Estimated by a model fitted to DFT

LuS (100) with a Nb3Sn (111) overlayer by ML-estimated r2SCAN+rVV10 -> work of separation 2.17 J/m²
film of Tl (0001) on NbC (110) (rock salt type) by ML-estimated r2SCAN+rVV10 (remark: this method has passed no lab check, and failed one on pairs that react) -> work of separation 1.81 J/m²
BaF2 (111) with a Pd3S (001) overlayer by ML-estimated r2SCAN+rVV10 (remark: this method failed a lab check: work of separation) -> work of separation 0.55 J/m²
MgO (100) with a LiBr (100) overlayer by ML-estimated r2SCAN+rVV10 -> work of separation 0.34 J/m²
RuAl2 (001) with a PrHg (111) overlayer by ML-estimated r2SCAN+rVV10 (remark: this method failed a lab check: work of separation) -> work of separation 2.34 J/m²
film of Au (001) on GeO2 (110) (rutile structure) by ML-estimated r2SCAN+rVV10 (remark: this method failed a lab check: a work of adhesion's change between two substrates) -> work of separation 0.76 J/m²
InPO4 (001) with a Fe (110) overlayer by ML-estimated r2SCAN+rVV10 (remark: this method failed a lab check: work of separation) -> work of separation 1.56 J/m²
orthorhombic perovskite BaTiO3 (100) with a NaBr (110) overlayer by ML-estimated r2SCAN+rVV10 -> work of separation 0.8 J/m²
LaRh2 (100) with a PtGe (001) overlayer by ML-estimated r2SCAN+rVV10 -> work of separation 3.02 J/m²
NaMgAs (101) with a HoRh (110) overlayer by ML-estimated r2SCAN+rVV10 (remark: this method failed a lab check: work of separation) -> work of separation 1.08 J/m²
NaI (110) with a V3Si (110) overlayer by ML-estimated r2SCAN+rVV10 (remark: this method failed a lab check: work of separation) -> work of separation 1.01 J/m²
Ti3SiC2 (0001) with an Ag3Sn (100) overlayer by ML-estimated r2SCAN+rVV10 -> work of separation 3.62 J/m²
Fm-3m Cu(110) on C2/m In2Ge2O7(110) by ML-estimated r2SCAN+rVV10 (remark: this method failed a lab check: work of separation) -> work of separation 1.58 J/m²
Nb2Se3 (10-1) with a HfN (100) overlayer by ML-estimated r2SCAN+rVV10 -> work of separation 1.51 J/m²
FeAl3Si2 (100) with a ThN (111) overlayer by ML-estimated r2SCAN+rVV10 -> work of separation 2.8 J/m²
CrBr3 (0001) with a HfTe2 (0001) overlayer by ML-estimated r2SCAN+rVV10 (remark: this method failed a lab check: work of separation) -> work of separation 0.2 J/m²
CaBr2 (110) with a SiC (110) (F-43m) overlayer by ML-estimated r2SCAN+rVV10 -> work of separation 0.49 J/m²
CaI2 (0001) with a Ni3Sn4 (001) overlayer by ML-estimated r2SCAN+rVV10 (remark: this method failed a lab check: work of separation) -> work of separation 0.27 J/m²
Li2Se (111) with a Ni2Si (101) overlayer by ML-estimated r2SCAN+rVV10 (remark: this method failed a lab check: work of separation) -> work of separation 0.87 J/m²
Sr3Sn2O7 (100) with a CoAsS (010) overlayer by ML-estimated r2SCAN+rVV10 -> work of separation 0.66 J/m²
CrB4 (100) with a VB (010) overlayer by ML-estimated r2SCAN+rVV10 -> work of separation 6.13 J/m²
cubic CuI (111)A with an In (101) overlayer by ML-estimated r2SCAN+rVV10 (remark: this method failed a lab check: work of separation) -> work of separation 0.47 J/m²
SiO2 (100) (P41212) with a Fe2B (101) overlayer by ML-estimated r2SCAN+rVV10 (remark: this method failed a lab check: work of separation) -> work of separation 2.3 J/m²
Fm-3m Cu(100) on P63/mmc Tl(10-10) by ML-estimated r2SCAN+rVV10 -> work of separation 1.75 J/m²